# ML estimates (not first-principles results)

ML-HSE run on CsAu(OH)4 (#23) finished: predicted lowest direct bandgap = 4.3 eV
ML-r²SCAN+rVV10 run on LiMgSb (#4), 300 K finished: percent of lattice heat conduction due to interband phonon tunneling = 3